MgPt3Ag in Pm-3m by ML-DFT (r2SCAN) -> estimated band gap 0.00 eV
SrHf0.5Ti0.5O3/LaScO3 on SrTiO3(001) by an ML model of a dielectric-dependent hybrid + SOC (remark: this method failed a lab check) -> electron barrier from the first layer into the second 1.69 eV